Predictions of a model fitted to DFT for real and hypothetical materials (not simulated directly)

With ML-HSE06 + SOC, we obtain for a CdTe₀.₁₂₅S₀.₈₇₅/Zn₀.₅Mg₀.₅Se₀.₆₂₅Te₀.₃₇₅ heterostructure, coherently strained to (001)-oriented Zn₀.₂₅Cd₀.₇₅Se (remark: this method failed a lab check) a valence band discontinuity ΔEv (positive if higher in CdS₀.₈₇₅Te₀.₁₂₅) of -0.29 eV.
With ML-HSE06 + SOC, we obtain for an In₀.₀₆₂₅Al₀.₀₆₂₅Ga₀.₈₇₅Sb/In₀.₆₂₅Ga₀.₃₇₅As₀.₆₈₇₅Sb₀.₃₁₂₅ heterostructure, coherently strained to (001)-oriented InAs (remark: this method failed a lab check) a valence band discontinuity ΔEv (positive if higher in In₀.₀₆₂₅Al₀.₀₆₂₅Ga₀.₈₇₅Sb) of 0.32 eV.
With ML-HSE06 + SOC, we obtain for an In₀.₇₅Al₀.₂₅As₀.₄₃₇₅P₀.₅₆₂₅/Al₀.₅₆₂₅In₀.₄₃₇₅As heterostructure, coherently strained to (110)-oriented InAs (remark: this method failed a lab check) a valence band discontinuity ΔEv (positive if higher in In₀.₇₅Al₀.₂₅As₀.₄₃₇₅P₀.₅₆₂₅) of -0.06 eV.
Calculations on a Ga₀.₈₁₂₅Al₀.₁₈₇₅As/In₀.₂₅Al₀.₁₂₅Ga₀.₆₂₅P heterostructure, coherently strained to (001)-oriented GaAs with ML-HSE06 + SOC (remark: this method failed a lab check) yield a valence band discontinuity ΔEv (positive if higher in Al₀.₁₈₇₅Ga₀.₈₁₂₅As) of 0.35 eV.
Calculations on a Cd₀.₆₂₅Zn₀.₃₇₅Se/ZnTe heterostructure, coherently strained to (110)-oriented GaSb with ML-HSE06 + SOC (remark: this method failed a lab check) yield a valence band discontinuity ΔEv (positive if higher in Zn₀.₃₇₅Cd₀.₆₂₅Se) of -0.74 eV.
Calculations on Al0.4375Ga0.5625N/Mg0.0625Zn0.9375O on Mg0.0625Zn0.9375O(0001) with ML-HSE06 + SOC (remark: this method failed a lab check) yield a valence band discontinuity ΔEv (positive if higher in Al₀.₄₃₇₅Ga₀.₅₆₂₅N) of -0.19 eV.
With ML-HSE06 + SOC, we obtain for a Ge/Al₀.₀₆₂₅Ga₀.₉₃₇₅As₀.₈₁₂₅P₀.₁₈₇₅ heterostructure, coherently strained to (001)-oriented GaAs (remark: this method failed a lab check) a valence band discontinuity ΔEv (positive if higher in Ge) of 0.67 eV.
With ML-HSE06 + SOC, we obtain for a Cd₀.₃₁₂₅Zn₀.₆₈₇₅Se/Zn₀.₈₁₂₅Cd₀.₁₈₇₅S₀.₂₅Se₀.₇₅ heterostructure, coherently strained to (110)-oriented InP (remark: this method failed a lab check) a valence band discontinuity ΔEv (positive if higher in Zn₀.₆₈₇₅Cd₀.₃₁₂₅Se) of 0.02 eV.
With ML-HSE06 + SOC, we obtain for a Mg₀.₈₇₅Cd₀.₁₂₅S/Al₀.₂₅In₀.₇₅P heterostructure, coherently strained to (001)-oriented AlSb (remark: this method failed a lab check) a valence band discontinuity ΔEv (positive if higher in Cd₀.₁₂₅Mg₀.₈₇₅S) of -1.50 eV.
With ML-HSE06 + SOC, we obtain for a Cd₀.₈₇₅Hg₀.₁₂₅S/In₀.₆₂₅Al₀.₃₇₅As₀.₁₂₅Sb₀.₈₇₅ heterostructure, coherently strained to (001)-oriented CdS₀.₃₇₅Te₀.₆₂₅ (remark: this method failed a lab check) a valence band discontinuity ΔEv (positive if higher in Hg₀.₁₂₅Cd₀.₈₇₅S) of -1.38 eV.
Calculations on an In₀.₃₇₅Ga₀.₆₂₅As₀.₃₁₂₅P₀.₆₈₇₅/InP heterostructure, coherently strained to (001)-oriented InP with ML-HSE06 + SOC (remark: this method failed a lab check) yield a valence band discontinuity ΔEv (positive if higher in In₀.₃₇₅Ga₀.₆₂₅As₀.₃₁₂₅P₀.₆₈₇₅) of 0.34 eV.
Calculations on an In₀.₀₆₂₅Al₀.₇₅Ga₀.₁₈₇₅As₀.₅₆₂₅P₀.₄₃₇₅/Ga₀.₃₇₅Al₀.₆₂₅P heterostructure, coherently strained to (001)-oriented In₀.₀₆₂₅Al₀.₉₃₇₅P with ML-HSE06 + SOC (remark: this method failed a lab check) yield a valence band discontinuity ΔEv (positive if higher in In₀.₀₆₂₅Al₀.₇₅Ga₀.₁₈₇₅As₀.₅₆₂₅P₀.₄₃₇₅) of 0.34 eV.
With ML-HSE06 + SOC, we obtain for an Al₀.₆₂₅In₀.₃₇₅Sb/Al₀.₇₅In₀.₂₅Sb heterostructure, coherently strained to (001)-oriented In₀.₃₁₂₅Ga₀.₆₈₇₅Sb (remark: this method failed a lab check) a valence band discontinuity ΔEv (positive if higher in In₀.₃₇₅Al₀.₆₂₅Sb) of 0.09 eV.
Calculations on a Ge₀.₂₈₁₂₅Si₀.₇₁₈₇₅/Si₀.₀₉₃₇₅Ge₀.₇₈₁₂₅Sn₀.₁₂₅ heterostructure, coherently strained to (001)-oriented Si₀.₂₅Ge₀.₇₅ with ML-HSE06 + SOC (remark: this method failed a lab check) yield a valence band discontinuity ΔEv (positive if higher in Si₀.₇₁₈₇₅Ge₀.₂₈₁₂₅) of -0.69 eV.
Calculations on In0.8125Al0.1875As/GaSb on InP(001) with ML-HSE06 + SOC (remark: this method failed a lab check) yield a valence band discontinuity ΔEv (positive if higher in In₀.₈₁₂₅Al₀.₁₈₇₅As) of -0.86 eV.
Calculations on Hg0.3125Mg0.6875S0.3125Se0.6875/In0.4375Al0.3125Ga0.25As on InP(001) with ML-HSE06 + SOC (remark: this method failed a lab check) yield a valence band discontinuity ΔEv (positive if higher in Hg₀.₃₁₂₅Mg₀.₆₈₇₅S₀.₃₁₂₅Se₀.₆₈₇₅) of -1.06 eV.
Calculations on a Cd₀.₈₁₂₅Hg₀.₁₈₇₅Se/In₀.₀₆₂₅Al₀.₅Ga₀.₄₃₇₅As₀.₃₇₅Sb₀.₆₂₅ heterostructure, coherently strained to (001)-oriented InP with ML-HSE06 + SOC (remark: this method failed a lab check) yield a valence band discontinuity ΔEv (positive if higher in Hg₀.₁₈₇₅Cd₀.₈₁₂₅Se) of -0.93 eV.
Calculations on a Ga₀.₅In₀.₅As/Al₀.₁₈₇₅In₀.₈₁₂₅As heterostructure, coherently strained to (001)-oriented InP with ML-HSE06 + SOC (remark: this method failed a lab check) yield a valence band discontinuity ΔEv (positive if higher in In₀.₅Ga₀.₅As) of 0.02 eV.
With ML-HSE06 + SOC, we obtain for AlSb/Zn0.1875Cd0.8125Se0.75Te0.25 on GaSb(001) (remark: this method failed a lab check) a valence band discontinuity ΔEv (positive if higher in AlSb) of 0.84 eV.
Calculations on a Ga₀.₃₇₅Al₀.₆₂₅As/Si heterostructure, coherently strained to (110)-oriented MgS with ML-HSE06 + SOC (remark: this method failed a lab check) yield a valence band discontinuity ΔEv (positive if higher in Al₀.₆₂₅Ga₀.₃₇₅As) of -0.22 eV.
Calculations on an In₀.₅Al₀.₃₁₂₅Ga₀.₁₈₇₅As/GaSb heterostructure, coherently strained to (110)-oriented AlSb with ML-HSE06 + SOC (remark: this method failed a lab check) yield a valence band discontinuity ΔEv (positive if higher in In₀.₅Al₀.₃₁₂₅Ga₀.₁₈₇₅As) of -0.58 eV.
With ML-HSE06 + SOC, we obtain for a Ga₀.₅In₀.₅As/Hg₀.₃₁₂₅Zn₀.₆₈₇₅S₀.₅Se₀.₁₂₅Te₀.₃₇₅ heterostructure, coherently strained to (001)-oriented InP (remark: this method failed a lab check) a valence band discontinuity ΔEv (positive if higher in In₀.₅Ga₀.₅As) of 0.31 eV.
Calculations on an In₀.₃₁₂₅Ga₀.₆₈₇₅As₀.₁₈₇₅Sb₀.₈₁₂₅/Ga₀.₅₆₂₅In₀.₄₃₇₅As heterostructure, coherently strained to (110)-oriented GaAs with ML-HSE06 + SOC (remark: this method failed a lab check) yield a valence band discontinuity ΔEv (positive if higher in In₀.₃₁₂₅Ga₀.₆₈₇₅As₀.₁₈₇₅Sb₀.₈₁₂₅) of 0.94 eV.
With ML-HSE06 + SOC, we obtain for an Al₀.₅₆₂₅In₀.₄₃₇₅As/InP heterostructure, coherently strained to (001)-oriented In₀.₀₆₂₅Ga₀.₉₃₇₅Sb (remark: this method failed a lab check) a valence band discontinuity ΔEv (positive if higher in In₀.₄₃₇₅Al₀.₅₆₂₅As) of 0.13 eV.